These calculated values have been blurred a little, so none is exact

We ran approximate HSE06 on the Mg-on-Hf substitution directly beside an empty O lattice site in Hf0.5Zr0.5O2 in hafnia's polar orthorhombic form, with Hf and Zr in alternate (001) planes and found that its association energy for Mg_Hf(-2) + v_O(+2) → Mg_Hf–v_O(0) is 1.32 eV.
When Sr occupying one Zr site and C at a site normally held by O on neighbouring sites in baddeleyite (ZrO2) is calculated with approximate HSE06, the charge-conserving binding energy for C_O(+2) + Sr_Zr(-2) → C_O–Sr_Zr(0) is 1.66 eV.
We ran approximate HSE06 on a nearest-neighbor pair of Zn substituting for Ga and substitutional Si on the Ga sublattice in hexagonal GaN and found that its Fermi-level-dependent binding energy at the conduction band's bottom is 0.67 eV.
We ran approximate HSE06 on a La atom occupying a Hf site in HfO2 (Pca21) (remark: the host may rearrange around La_Hf(+1); the host may rearrange around La_Hf(+2)) and found that its location of ε(+2/+1) above the valence band edge is 0.03 eV.
When Al on Sc's site next to Al on Sc's site in bixbyite Sc2O3 is calculated with approximate HSE06, the binding energy of the pair in charge state +1 is 0.31 eV.
When a B_Si substitution paired with substitutional Ge on the Si sublattice in α-quartz SiO2 is calculated with approximate HSE06, the stabilization energy of the pair in B_Si(-1) + Ge_Si(0) → B_Si–Ge_Si(-1) is 0.11 eV.
We ran approximate HSE06 on Ca on Al's site next to Ga on Al's site in wurtzite AlN (P63mc) and found that its depth of the 0/-1 level below the CBM is 4.81 eV.
When a complex of a Be_C substitution and tin on the carbon site in C (Fd-3m) is calculated with approximate HSE06, the reaction energy gain for Be_C(0) + Sn_C(0) → Be_C–Sn_C(0) is 5.63 eV.
When N substituting for O with one N atom in place of a host O atom as its nearest neighbour in θ-Al2O3 (C2/m) is calculated with approximate HSE06, the binding energy (attraction positive) for N_O(0) + N_O(0) → N_O–N_O(0) is 1.89 eV.
When the V_Si-V_Si pair in silicon is calculated with approximate HSE06 (remark: at or just beyond a band edge in HSE06), the +2/+1 charge-state transition energy above the VBM is 0 eV.
We ran approximate r2SCAN on diffusing Ag interstitials in charge state 0 in BeO (wurtzite, unpaired electrons: 1) and found that its rate-limiting migration barrier (within the (0 0 1) plane) is 2.06 eV.
We ran approximate DFT-HSE06 on vanadium (V, which isn't a vacancy) on Si's site next to a vacancy of C in 4H-SiC (P63mc) and found that its binding energy (positive if they attract) (vanadium_Si(0) + v_C(0) → vanadium_Si–v_C(0)) is 2.3 eV.
We ran approximate HSE06 on a single Sr vacancy next to substitutional La on the Sr site in tetragonal SrTiO3 (I4/mcm) (remark: sensitive to the host's soft mode; the perfect host can distort, which the reference lacks; La_Sr–v_Sr(+1) has rearranged away from the named sites; the host may rearrange around La_Sr–v_Sr(+1); the host may rearrange around v_Sr(0)) and found that its fixed-charge binding energy (q = +1) is 0.12 eV.
We ran approximate HSE06 on the Zn monovacancy immediately neighbouring Si at a site normally held by Zn in wurtzite ZnO and found that its stabilization energy of the pair in Si_Zn(+2) + v_Zn(0) → Si_Zn–v_Zn(+2) is 0.96 eV.
When a complex of a vacancy on the In site and a V_O vacancy in bixbyite In2O3 is calculated with approximate HSE06 (remark: the host may rearrange around v_In–v_O(+2)), the energy released by the reaction v_In(0) + v_O(+2) → v_In–v_O(+2) is 1.18 eV.
We ran approximate HSE06 on B substituting for Si paired with a missing O atom in hafnon, HfSiO4 (remark: B_Si–v_O(-4) has rearranged away from the named sites; some electrons of B_Si–v_O(-4) may be the host's own; B_Si–v_O(-4) may not be converged) and found that its thermodynamic charge transition level (-1/-4) from the valence band is 6.33 eV.
We ran approximate HSE06 on the Ca_Ga-V_Ga complex in β-Ga2O3 (remark: Ca_Ga–v_Ga(0) can rearrange into a lower defect; Ca_Ga–v_Ga can rearrange into a lower defect; v_Ga can rearrange into a lower defect) and found that its binding energy of the neutral pair is 2.04 eV.
We ran approximate HSE06 on interstitial B atoms, q = +1 in zinc-blende InP and found that its migration barrier (in all three dimensions) is 0.6 eV.
We ran approximate HSE06 on the 1NN complex of the B-on-Si substitution with a single Si atom replacing N in β-Si3N4 (remark: B_Si–Si_N(0) can rearrange into a lower defect; B_Si–Si_N can rearrange into a lower defect) and found that its binding energy of the neutral pair is 4.37 eV.
When Sn migration by the vacancy mechanism in TiO2 (P42/mnm) (rutile, on Ti's site, paired with a vacancy of Ti, charge -4) is calculated with approximate HSE06, the energy barrier for diffusion (excluding formation) (along [0 0 1]) is 2.06 eV.
We ran approximate HSE06 on C on the Ge sublattice in the first coordination shell of substitutional Si on the Ge site in diamond-cubic Ge (Fd-3m) and found that its fixed-charge binding energy for C_Ge(0) + Si_Ge(0) → C_Ge–Si_Ge(0) is 0.16 eV.
We ran approximate HSE06 on a complex of a tantalum atom occupying a molybdenum site and a vacant sulfur site in 2H-MoS2 (P63/mmc) and found that its binding energy (positive if they attract) (between neutral defects) is 0.22 eV.
When the nearest-neighbour configuration of the Na_Sn substitutional defect and the N-on-O substitution in α-SnO (P4/nmm) is calculated with approximate HSE06, the Fermi-level-dependent binding energy at the conduction band's bottom is -0.29 eV.
When Li(i) in charge state +1 in BAs (zinc-blende) is calculated with approximate r2SCAN, the long-range migration barrier (in all three dimensions) is 1.1 eV.